Estimates, from a fitted model

Columns: ML-estimated formation enthalpy [eV per atom]; ML-estimated fusion temperature [K]; ML-estimated linear thermal expansion coefficient [10⁻⁶/K]
Y2SSe2: -2.26, 1832, 10
W2N (ditungsten nitride): -0.18, 2592, 6.2
HoAl5Ag4: -0.24, 1239, 16
Hf2Fe3Si: -0.55, 2044, 9
Ba0.2Eu0.8SiO3: -3.37, 1726, 9
KEr3Br10: -2.14, 919, 27
CeZr2S6: -1.92, 1694, 11
Pr2Ru2S7: -1.36, 1563, 11
Y3Mo2H9O13: -2.07, 1074, 13
Li9Si3BrO10: -2.70, 1412, 19
B6N: -0.38, 2208, 6.7
RbTaO2F2: -3.17, 1292, 13
TeN2O4F4: -0.79, 322, 33
orthorhombic Ba3NiGeN4 (Pnna): -0.70, 1467, 13
Co2CuSe0.12O3.88 (Fd-3m): -1.17, 1511, 11
NdH12Te6Br3: -0.34, 523, 26
VAl: -0.26, 1846, 11
Zn2Ga2O5: -2.07, 1885, 6.8
SrAs2: -0.82, 1307, 15
Ho4Bi6O15: -2.32, 1566, 10
HoO2: -3.39, 2451, 10
YNiTa3: -0.14, 1768, 9
Ca3Si: -0.41, 1264, 20
Al3Zr5: -0.47, 1894, 10
NaCrO3: -1.97, 941, 20
KCl0.1Br0.9: -2.06, 965, 40
Lu3Sb2I2O14: -2.12, 1585, 11
Lu2CoAu8: -0.45, 1443, 15
I3Sn7: -0.26, 628, 21
C2O3Br2: -0.61, 339, 32
ScNi3: -0.43, 1565, 12
BeGa6Co3I26: -0.54, 575, 23